ML-r2SCAN+U predicts that triclinic CuTiC2O6 in #1 has a pressure coefficient of the band gap dE_g/dP of -24 meV/GPa.
ML-r2SCAN+U gives tetragonal ordered Sr0.75Ca0.25Ni2F6 in #136 a pressure coefficient of the band gap dE_g/dP of 5 meV/GPa.
ML-r2SCAN meta-GGA predicts that C8H18N8O4S2 in P21/c has a pressure coefficient of the band gap dE_g/dP of -54 meV/GPa.
ML-r2SCAN+U gives monoclinic Co3Ti13Mg6O36 in #8 a pressure coefficient of the band gap dE_g/dP of -5 meV/GPa.
ML-r2SCAN meta-GGA predicts that RaLaCo2O5 in P2/c has a pressure coefficient of the band gap dE_g/dP of -18 meV/GPa.
ML-r2SCAN+rVV10 gives monoclinic C17H16N2O5 in #9 a pressure coefficient of the band gap dE_g/dP of -78 meV/GPa.
ML-r2SCAN+U predicts that monoclinic CeSiAlO5 in #14 has a pressure coefficient of the band gap dE_g/dP of -5 meV/GPa.
ML-r2SCAN+U predicts that monoclinic NiZn2TeO6 in #15 has a pressure coefficient of the band gap dE_g/dP of 25 meV/GPa.
ML-r2SCAN meta-GGA gives orthorhombic RhNiCa2O6 in #44 a pressure coefficient of the band gap dE_g/dP of -5 meV/GPa.
ML-r2SCAN meta-GGA gives MnCr2VO6 in P-1 a pressure coefficient of the band gap dE_g/dP of -8 meV/GPa.
ML-r2SCAN+rVV10 predicts that orthorhombic InBiSr2S5 in #36 has a pressure coefficient of the band gap dE_g/dP of -8 meV/GPa.
ML-r2SCAN meta-GGA predicts that orthorhombic ZrMg3S2O11 in #36 has a pressure coefficient of the band gap dE_g/dP of 19 meV/GPa.
ML-r2SCAN meta-GGA gives Ga4SiO8 in C2/m a pressure coefficient of the band gap dE_g/dP of 47 meV/GPa.
ML-r2SCAN+rVV10 gives monoclinic Ag5Ga3In6Ba12Se10S18 in #14 a pressure coefficient of the band gap dE_g/dP of 32 meV/GPa.
ML-r2SCAN+U predicts that MgVCo6O13 in R3m has a pressure coefficient of the band gap dE_g/dP of -8 meV/GPa.
ML-r2SCAN meta-GGA predicts that RbSnF5 in C2/c has a pressure coefficient of the band gap dE_g/dP of 67 meV/GPa.
ML-r2SCAN+rVV10 predicts that monoclinic AgTmP2S6 in #5 (remark: 4f levels left out) has a pressure coefficient of the band gap dE_g/dP of -65 meV/GPa.
ML-r2SCAN+rVV10 gives C8H18Br4Ge2 in P-1 a pressure coefficient of the band gap dE_g/dP of -102 meV/GPa.
ML-r2SCAN meta-GGA gives cubic LaLiFr2F6 in #225 a pressure coefficient of the band gap dE_g/dP of 58 meV/GPa.
ML-r2SCAN+rVV10 gives monoclinic Sn4InCs8Fr5Te18 in #15 a pressure coefficient of the band gap dE_g/dP of -42 meV/GPa.
ML-r2SCAN meta-GGA predicts that orthorhombic W3Na9I2NO9 in #31 has a pressure coefficient of the band gap dE_g/dP of 29 meV/GPa.
ML-r2SCAN+rVV10 gives C3H10CaBr2Sn2O4 in P-1 a pressure coefficient of the band gap dE_g/dP of -128 meV/GPa.
ML-r2SCAN meta-GGA gives orthorhombic V2PaGaO8 in #65 a pressure coefficient of the band gap dE_g/dP of -6 meV/GPa.
ML-r2SCAN meta-GGA gives monoclinic La3SmS6 in #11 (remark: 4f levels left out) a pressure coefficient of the band gap dE_g/dP of -34 meV/GPa.